Estimates, from a fitted model

For each compound: ML-estimated fundamental gap [eV]; ML-estimated formation enthalpy [eV/atom]; ML-estimated linear thermal expansion coefficient [10⁻⁶ K⁻¹]
LiZn2FeO4: 2.57 -1.85 9
Li3Lu6BrO10: 5.39 -3.37 13
Pnma P2S0.51O2.49: 4.82 -1.42 27
Sm8Tl4Ge5Se24: 1.62 -1.24 13
In1.89Ga0.11HgSe4: 1.41 -0.54 9
Nd4InSbSe9: 1.48 -1.58 13
TmAg3Te3: 0.56 -0.61 16
C2/m SnTe2S6: 1.53 -0.16 16
Na2CuSbS2.8O0.2: 1.80 -0.81 21
Pnma Cr0.46Sb1.54Se2.31S0.69: 0.81 -0.36 16
Ca6Tl2Sn3Te11: 0.87 -1.05 17
KSbO2: 2.88 -1.68 24
R32 LaRbZn2Cl2O3: 5.23 -2.40 18
Pm-3m SrTi0.51Zr0.49O3: 3.40 -3.55 9
Al0.9Hf0.1As: 1.95 -0.62 4.7
P4/nmm Ca2Zn0.02FeCu0.98SeO3: 1.35 -2.12 13
Sr3NiGeO6: 3.38 -2.57 13
Cs2RbNbSe4: 2.58 -1.30 31
Zn0.79Cu0.21O: 2.67 -1.57 6.2
Na0.8Li0.2YS2: 3.80 -2.11 18
BaKScSeS5: 2.33 -1.52 19
Hg6AsSe6Cl3: 2.02 -0.40 25
Bi0.98Sb1.02Te3: 0.16 -0.13 16
P4/nmm RbCa0.99Sr0.01As: 1.45 -0.99 22
Ni0.4Pd0.6I2O6: 1.76 -0.46 22
Cs6CdS4: 2.99 -1.25 29
Ge0.2Sn0.8Sb4Se7: 0.80 -0.29 17
Sr3Nb2S9: 1.85 -1.57 16
Na3CdIn3I12Br2: 2.81 -0.90 27
La4.5Nd0.5Cu6.33S7O4: 2.13 -1.97 14
Tm(AgSe)3: 1.05 -0.81 15
BeAs: 0.96 -0.25 9